Predictions of a model fitted to DFT for known or invented materials:

According to ML-DFT (r2SCAN), monoclinic RhFeMgCaO5 (space group P21, no. 4) (temperature: 300 K) has a ρc_v of 2.9 MJ/(m³ K).